Estimates for ideal, clean interfaces

Within ML-r2SCAN+rVV10, P63/mcm Zr5Si3(10-10) on Pm-3m Cu3Au(100) is found to have a work of separation of 3.76 J/m2.
holmium monosulfide (100) (Fm-3m) on a TmIn3 (110) (Pm-3m) substrate was studied in ML-r2SCAN+rVV10, where its work of separation equals 1.26 J/m2.
Within ML-r2SCAN+rVV10, niobium phosphide (101) (I4_1md) on a SrMg (110) (Pm-3m) substrate is found to have a work of separation of 2.54 J/m2.
Within ML-r2SCAN+rVV10, MgO2H2 (0001) (P-3m1) on a CaMg2Sb2 (0001) (P-3m1) substrate is found to have a work of separation of 0.6 J/m2.
Within ML-r2SCAN+rVV10, thulium oxide (110) (Ia-3) on a hafnium oxide (100) (P4_2/nmc) substrate is found to have a work of separation of 3.03 J/m2.
Within ML-r2SCAN+rVV10, P42/n Hf3Ge(100) on P63/mmc Re(10-11) is found to have a work of separation of 4.7 J/m2.
Within ML-r2SCAN+rVV10, BaAg2 (011) (Imma) on a barium nickelate (10-10) (P6_3/mmc) substrate (remark: this method failed a lab check: work of separation) is found to have a work of separation of 1.81 J/m2.
Within ML-r2SCAN+rVV10, vanadium (110) on top of tantalum disilicide (10−11) (C40 structure) (remark: this method has passed no lab check, and failed one on pairs that react) is found to have a work of separation of 4.4 J/m2.